Estimates, from a fitted model

Columns: ML-estimated compression modulus [GPa]; ML-estimated melting point T_m [K]; ML-estimated Debye temperature θ_D [kelvin]; ML-estimated volume per atom [Å³]
FeBr is 22.1 850 165 22.2
Ge<sub>0.9</sub>Mg<sub>0.03</sub>Ga<sub>0.0686</sub>Al<sub>0.0014</sub> is 66 762 308 21.8
Ba<sub>2</sub>O is 15.9 1210 124 41.3
Se4Co2N is 84 1002 295 16.90
LiAlHgSe3 is 41.4 1078 205 24.5
NaCaCu<sub>2</sub>F<sub>7</sub> is 56 1131 391 12.44
RbCu<sub>2</sub>Ge<sub>2</sub> is 37.9 943 234 21.9
KAg3S2 is 40.9 1069 190 22.2